Estimates for ideal, clean interfaces

[ML-r2SCAN+rVV10] Ce(001) on Ta3N5(110) (pseudobrookite structure) (remark: this method failed its lab check): work of separation = 2.47 J/m²
[ML-r2SCAN+rVV10] orthorhombic Ru4Si3(001) on top of cubic NbC(100): work of separation = 2.59 J/m²
[ML-r2SCAN+rVV10] tetragonal V5Si3(110) on top of cubic RbHgF3(110) (remark: this method failed a lab check: work of separation): work of separation = 3.23 J/m²
[ML-r2SCAN+rVV10] cubic NaF(100) on top of orthorhombic BiF3(100): work of separation = 0.58 J/m²
[ML-r2SCAN+rVV10] tetragonal WSi2(001) on top of cubic La2O3(110) (remark: this method failed a lab check: work of separation): work of separation = 1.47 J/m²
[ML-r2SCAN+rVV10] trigonal Ge2Sb2Te5(0001) on top of hexagonal Li3P(0001): work of separation = 0.52 J/m²
[ML-r2SCAN+rVV10] rhombohedral SrSn2As2(0001) on top of post-perovskite CaPtO3(010) (remark: this method failed a lab check: work of separation): work of separation = 0.81 J/m²
[ML-r2SCAN+rVV10] zircon-type HfSiO4(100)/Zn(0001) interface (remark: this method failed a lab check: a work of adhesion's change between two substrates): work of separation = 0.54 J/m²
[ML-r2SCAN+rVV10] Al2O3(100) (β-gallia type)/W(110) interface (remark: this method failed a lab check: a work of adhesion's change between two substrates): work of separation = 0.78 J/m²
[ML-r2SCAN+rVV10] tetragonal Ti5Te4(100) on top of tetragonal AlInAs2(100) [zincblende (110)] (remark: this method failed a lab check: work of separation): work of separation = 0.37 J/m²
[ML-r2SCAN+rVV10] tetragonal MoSi2(101) on top of hexagonal Ti5Si3(10-11): work of separation = 3.72 J/m²
[ML-r2SCAN+rVV10] Sc(0001) on LiF(001) (rock salt structure) (remark: this method failed a lab check: a work of adhesion's change between two substrates): work of separation = 0.59 J/m²
[ML-r2SCAN+rVV10] fcc Au(111) on top of L21 Co2MnAl(100): work of separation = 3.38 J/m²
[ML-r2SCAN+rVV10] hexagonal Nb2GaC(0001) on top of tetragonal Fe2B(101): work of separation = 4.7 J/m²
[ML-r2SCAN+rVV10] cubic AuZn(110) on top of tetragonal BaO2(110) (remark: this method failed a lab check: work of separation): work of separation = 0.88 J/m²
[ML-r2SCAN+rVV10] bcc W(110) on top of delafossite CuCrO2(1-102) (remark: this method failed a lab check: work of separation): work of separation = 2.3 J/m²
[ML-r2SCAN+rVV10] cubic Ca(111) on top of hexagonal NbSi2(10-10): work of separation = 2.41 J/m²
[ML-r2SCAN+rVV10] cubic RbCaF3(100) on top of MoSi2-type OsAl2(001): work of separation = 1.17 J/m²
[ML-r2SCAN+rVV10] P-421c Pd4Se(001) on Cmc21 Ge2ON2(110) (remark: this method failed a lab check: work of separation): work of separation = 2.22 J/m²
[ML-r2SCAN+rVV10] cubic SrMg(100) on top of Cu3Au-type PaIr3(100): work of separation = 3.88 J/m²
[ML-r2SCAN+rVV10] hexagonal Ni3N(0001) on top of monoclinic Te2O5(001) (remark: this method failed a lab check: work of separation): work of separation = 1.54 J/m²
[ML-r2SCAN+rVV10] orthorhombic VB(010) on top of cubic GaP(100) (remark: this method failed a lab check: work of separation): work of separation = 3.57 J/m²
[ML-r2SCAN+rVV10] fcc Pt(110) on top of cubic LaSn3(110): work of separation = 3.81 J/m²
[ML-r2SCAN+rVV10] L12 ScRh3(100) on top of c-BN(100) (remark: this method failed a lab check: work of separation): work of separation = 3.47 J/m²